Estimates for ideal, clean interfaces

Q: What does ML-estimated r2SCAN+rVV10 give for an orthorhombic Pb2OClF (111)/trigonal SrMg2As2 (0001) junction?
A: The work of separation (WoS) is 0.99 J m⁻².

Q: What does ML-estimated r2SCAN+rVV10 give for P63/mmc Ti2AlN(0001) on R-3c InF3(0001) (remark: this method failed a lab check: work of separation)?
A: The work of separation (WoS) is 4.77 J m⁻².

Task: estimate the ML-estimated r2SCAN+rVV10 result for a trigonal Ni2In3 (01-11)/trigonal Zr5Te6 (11-20) junction.
Answer: work of separation (WoS) 1.56 J m⁻²

Task: estimate the ML-estimated r2SCAN+rVV10 result for a hexagonal LaCu2 (0001)/SiO2 (100) (P4_32_12) junction (remark: this method failed a lab check: work of separation).
Answer: work of separation (WoS) 3.4 J m⁻²

Q: What does ML-estimated r2SCAN+rVV10 give for a fluorite-type PtIn2 (111)/1T-PdTe2 (0001) junction?
A: The work of separation (WoS) is 1.06 J m⁻².

Task: estimate the ML-estimated r2SCAN+rVV10 result for a cubic HfRu (100)/emplectite BiCuS2 (001) junction (remark: this method failed a lab check: work of separation).
Answer: work of separation (WoS) 3.43 J m⁻²

Task: estimate the ML-estimated r2SCAN+rVV10 result for Pnma ZrGe(001) on Cmc21 Cs2Se3(110) (remark: this method failed a lab check: work of separation).
Answer: work of separation (WoS) 1.21 J m⁻²

Task: estimate the ML-estimated r2SCAN+rVV10 result for the ZnF2 (110) (rutile type)/Pt (111) interface (remark: this method failed a lab check: a work of adhesion's change between two substrates).
Answer: interfacial cleavage energy 0.64 J m⁻²